All values below are estimates from a machine-learned model of what the named method would give, not calculations or measurements. Some random noise has been added.

What does ML-estimated r2SCAN give for the interface segregation energy (referenced to the dopant inside the semiconductor, negative if the best interface site attracts it) of the TaNi3/Si(001) heterointerface hosting interstitial Zn (remark: an idealized interface)? -2.1 eV.
Result for a single S atom replacing Si at an interface site in the Tl/Si(001) stack (remark: an idealized interface), ML-estimated r2SCAN level, segregation energy per dopant atom: -2.6 eV.
We consider P occupying one Si site in the interfacial region of Sr5Ge3 (relaxed from COD 8101451)/SiGe(001) (remark: an idealized interface), for which the ML-estimated r2SCAN segregation energy (minimum dopant energy over interface sites minus its energy within the semiconductor) is -0.3 eV.
For reference, the ML-estimated r2SCAN interfacial segregation energy for the N_Ge substitutional defect at an interface site in the Hf3Si2 (U3Si2 type)/Ge(111) stack (remark: an idealized interface) is about -3.8 eV.
Based on ML-estimated r2SCAN, the interface segregation energy for one Hf atom in an interstitial position at an interface site in the amorphous Lu0.8Nb0.2O1.7/Ge(001) stack (remark: an idealized interface; a learned potential made the glass) is estimated at -6.1 eV.
The ML-estimated r2SCAN value of the interface segregation energy (lowest-energy interface site minus semiconductor bulk site) for an extra Hf atom between lattice sites at the plane of contact between LaSn3 and Si(110) (remark: an idealized interface) is about -1.90 eV.
Here the energy of segregation (dopant at the optimal interface site minus dopant in the semiconductor) for a single Zn interstitial in the interfacial region of Rh (fcc)/Si(001) (remark: an idealized interface) is given by ML-estimated r2SCAN as -2.2 eV.
In this work, the bulk-to-interface transfer energy (dopant energy at the best interface site minus that in the semiconductor) for the Mg-on-Si substitution at the junction of Mo3Ge and Si(001) (remark: an idealized interface) at the ML-estimated r2SCAN level is about -2.9 eV.
Density functional theory with ML-estimated r2SCAN puts the segregation energy (minimum dopant energy over interface sites minus its energy within the semiconductor) for a single S atom replacing Si at the buried interface of amorphous Al0.9Mg0.1O1.45-covered SiGe(001) (remark: an idealized interface; a learned potential made the glass) at about -1.5 eV.
The value we adopt for the ML-estimated r2SCAN segregation energy per dopant atom of Sb occupying one Si site where PdSn meets Si(111) (remark: an idealized interface) is -0.84 eV.
For the interface segregation energy (lowest-energy interface site minus semiconductor bulk site) of substitutional Mg in the interfacial region of Eu/Ge(001) (remark: an idealized interface), ML-estimated r2SCAN yields about -1.6 eV.
Next is the C interstitial at the boundary between Si(111) and a film of VIr (remark: an idealized interface), where ML-estimated r2SCAN puts the segregation energy (final minus initial energy as the dopant leaves the semiconductor interior for the best interface site) at -2.0 eV.
The ML-estimated r2SCAN number for the best-site segregation energy (interface minus semiconductor interior) of Mg occupying one Si site in the interfacial region of TaIr3/Si(110) (remark: an idealized interface) is about -3.07 eV.
